| Formula | Space group | System | Theory | Electron work function [eV] |
|---|---|---|---|---|
| Rh3Ni3Ga2Ti | P-62m | (11-20) slab | ML-DFT-r2SCAN | 4.48 |
| Ga2Cu5Y | Immm | (123) slab | ML-DFT-r2SCAN | 4.21 |
| Al5RhMn | P4/mmm | (100) slab | ML-DFT-r2SCAN | 4.24 |
| Cu2BaP4 | Fddd | (113) slab | ML-r2SCAN+rVV10 | 3.96 |
| Pt2PdY2 | P4/mbm | (211) slab | ML-DFT-PBEsol | 3.62 |
| Bi3Pb | P-3m1 | (01-12) slab | ML-r2SCAN+rVV10 | 4.03 |
| Bi2CoSr | Cmcm | (010) slab | ML-r2SCAN+rVV10 | 3.49 |
| B2 CuLu | - | (110) slab | ML-DFT-r2SCAN | 3.49 |
| Bi3GaBa | Pmn21 | (010) slab | ML-DFT-r2SCAN | 3.75 |
| Ga3NiO3 | C2/m | (11-2) slab | ML-DFT-r2SCAN | 4.20 |
| RuPd2NbTi6 | P4/mmm | (001) slab | ML-DFT-r2SCAN | 4.05 |
| PtNbTa2 | P42/mmc | (102) slab | ML-DFT-r2SCAN | 4.12 |